ML estimates.

ML-r2SCAN gives YZn11Ga [C2/m] a bulk modulus K of 93 GPa.
ML-r2SCAN+rVV10 gives the magnesium zinc selenide MgZn2Se3 [Cmc21] a bulk modulus K of 61 GPa.
ML-r2SCAN predicts that Li3CaGa2 intermetallic [C2/m] has a bulk modulus K of 30.8 GPa.
ML-r2SCAN+U gives Mn5FeH2F12 [P21/c] a bulk modulus K of 77 GPa.
ML-r2SCAN+rVV10 predicts that Ba2CoIr intermetallic [R3m] has a bulk modulus K of 24.5 GPa.
ML-r2SCAN+rVV10 predicts that Zr7O11N2 [P2/c] has a bulk modulus K of 198 GPa.
ML-r2SCAN predicts that the beryllium aluminum sulfide Be3AlS6 [R-3] has a bulk modulus K of 71 GPa.
ML-r2SCAN gives La4NiIn12 [P63] a bulk modulus K of 58 GPa.
ML-r2SCAN gives Ca2Yb3Zn2Ge4Pd5 [P-4m2] a bulk modulus K of 83 GPa.
ML-r2SCAN gives SrMg4Ag2 intermetallic [P42/mnm] a bulk modulus K of 43.6 GPa.
ML-r2SCAN predicts that LaCo2Mg5 intermetallic [Immm] has a bulk modulus K of 47.7 GPa.
ML-r2SCAN predicts that GeNi4Zn11 [P-6m2] has a bulk modulus K of 128 GPa.